Properties predicted by machine learning for known or invented materials (not calculations):

Compound	Space group	Case	Functional	Remark	Result
Sr2GaTaO6	C2/m	S on O's site	ML-DD-RSH-CAM	further charges may be stable	(0/-) defect level above the top of the valence band 5.89 eV
Be3Ir on amorphous ZrO2	-	-	ML-DFT (r2SCAN)	a learned potential made the glass	work of adhesion W$_{ad}$ for rigid separation 3.72 J/m^2
R-3 Te4O9(0001) on Fm-3m GeTe(110)	-	-	ML-r2SCAN+rVV10 with HSE06 band edges	-	valence-band offset (Te$_4$O$_9$ minus GeTe) -3.20 eV
MoSe$_2$ (0001) (P6$_3$/mmc) covered by TaB$_2$ (10$\bar{1}$1) (P6/mmm)	-	-	ML-r2SCAN+rVV10	this method failed a lab check	W$_{sep}$ 0.61 J/m^2
β-Ga$_2$O$_3$ (100)/TaRh$_3$ interface	-	-	ML-r2SCAN with HSE06 band edges	this method failed a lab check	n-type barrier height 0.60 eV
K2Sn2	P-62m	Zn on Sn's site	ML-r2SCAN+rVV10 with HSE06 band edges	further charges may be stable	(+/0) defect level above the top of the valence band 0.17 eV
In0.5Ga0.5As0.875P0.125/Cd0.5625Mg0.4375S0.5625Se0.4375 on InP(001)	-	-	ML-HSE06 with spin–orbit coupling	this method failed a lab check	conduction-band offset (Cd$_{0.5625}$Mg$_{0.4375}$S$_{0.5625}$Se$_{0.4375}$ minus In$_{0.5}$Ga$_{0.5}$As$_{0.875}$P$_{0.125}$) 0.37 eV
Si (001)/ZrFe$_2$ interface, with Y segregated at the interface	-	-	ML-DFT (r2SCAN)	-	areal energy density of the interface 0.89 J/m^2
amorphous Al83P17 oxide	-	-	ML-r2SCAN+rVV10	a learned potential made the glass	material density 2.98 g/cm^3
rhombohedral Ag$_2$AlInSc$_4$	R$\bar{3}$m	-	ML-DFT (r2SCAN)	-	plasma energy ħω_p 3.19 eV
orthorhombic AsBePSi	I2$_1$2$_1$2$_1$	Nb$_\text{Si}$ center	ML-DD-RSH-CAM	further charges may be stable	(+/0) defect level above the top of the valence band 0.38 eV
monoclinic Ca$_3$Se$_4$Sn	P2/c	-	ML-r2SCAN+rVV10	-	effective mass (holes) 0.91 mₑ
SrSO4	Pbcn	-	ML-DFT (r2SCAN)	-	average electron effective mass 0.52 mₑ
rhombohedral Ba$_3$KO$_6$Ta	R$\bar{3}$c	-	ML-DFT (r2SCAN)	-	effective mass (holes) 5.4 mₑ
trigonal S$_2$Th	P$\bar{3}$m1	-	ML-DFT (r2SCAN)	-	G-modulus 10.7 GPa
GaN (000$\bar{1}$)/Cr$_3$Ga interface	-	-	ML-DFT (r2SCAN)	-	areal energy density of the interface 2.28 J/m^2
monoclinic Ba$_2$S$_4$Si	P2$_1$/c	-	ML-r2SCAN+rVV10	-	G-modulus 18.8 GPa
triclinic CdHg$_3$Mg$_8$Se$_{12}$	P1	(11$\bar{1}$) face	ML-DFT (r2SCAN)	-	surface energy 0.43 J/m^2
Zr2PI2	P-3m1	-	ML-DFT (r2SCAN)	-	G-modulus 17.4 GPa
single-layer ZrS$_3$ on a Ni (111) electrode	-	-	ML-r2SCAN+rVV10 with HSE06 band edges	this method failed a lab check	n-type barrier height 0.25 eV
MnLiTeO6	P-6	-	ML-hybrid DFT (HSE06)	-	predicted E$_g$ 0.46 eV
film of MgTa on a-Al$_2$O$_3$	-	-	ML-DFT (r2SCAN)	a learned potential made the glass; this method failed a lab check	WF_eff 3.40 eV
monoclinic AlCa$_2$F$_8$	C2/m	-	ML-DFT (r2SCAN)	-	predicted E$_g$ 0.67 eV
Sc7WN9	P312	-	ML-r2SCAN and HSE06	-	static ε$_r$ 58.4